# Output of a DFT surrogate for real and hypothetical materials

We ran ML-r2SCAN+rVV10 on Hg2SiSe4 (I-4) (temperature: 300) and found that its κL (avg., isotopically pure, 300 K, r2SCAN-BTE) is 1.0 W/(m K).

When cubic B4V2O11 (P213, cubic) is calculated with ML-DFT (r2SCAN), the high-frequency dielectric constant ε∞ is 2.9.